{"formula": "CsAuPSe2S", "sg": "C2/m", "xc": "ML-r²SCAN+rVV10", "electron band mass [m₀]": 0.4}
{"formula": "Bi3Cd on top of a-HfO2", "xc": "ML-r2SCAN", "remark": "a learned potential made the glass", "unrelaxed work of separation [J/m^2]": 0.3}
{"formula": "crystalline Ta3Mo on amorphous ZrO2", "xc": "ML-r2SCAN", "remark": "a learned potential made the glass; this method failed a lab check", "effective metal work function [eV]": 3.7}
{"formula": "BaAcInS4", "sg": "P21/m", "xc": "ML-r2SCAN", "electron band mass [m₀]": 0.6}
{"formula": "Ca2FeWO6", "sg": "P21/c", "case": "(100) face", "xc": "ML-r²SCAN+U", "ionization potential [eV]": 4.1}
{"formula": "Mg2Al2Se5 bilayer", "xc": "ML-r²SCAN+rVV10", "remark": "this method failed a lab check", "energy per unit area required to separate the layers [J/m^2]": 0.24}
{"formula": "melt-quenched amorphous In18Ge24Sb19S39 (at.%)", "xc": "ML-r²SCAN+rVV10", "remark": "a learned potential made the glass", "E_form [eV/atom]": -0.2}
{"formula": "AlGaAs2(001) contacted by RhO2", "xc": "ML-r²SCAN with HSE06 band edges", "remark": "this method failed a lab check", "Schottky barrier height for electrons [eV]": 1.5}
{"formula": "Co28Ni7Ru32Rh3", "sg": "I4/m", "xc": "ML-r2SCAN", "predicted E_g [eV]": 0.0}
{"formula": "SrMgPdZn", "sg": "R3m", "xc": "ML-r2SCAN", "free-carrier plasma frequency [eV]": 5.3}
{"formula": "orthorhombic KO(110)/cubic HfO2(110) interface", "xc": "ML-r²SCAN+rVV10", "remark": "this method failed a lab check", "work per unit area to separate the interface into two free surfaces [J/m^2]": 1.4}
{"formula": "In0.5625Al0.1875Ga0.25As/InxAl1−xP (x = 0.9375) heterojunction grown on In0.125Al0.875Sb(001)", "xc": "ML-HSE06+SOC", "remark": "this method failed a lab check", "valence band discontinuity ΔE_v (positive if higher in the first layer) [eV]": 0.3}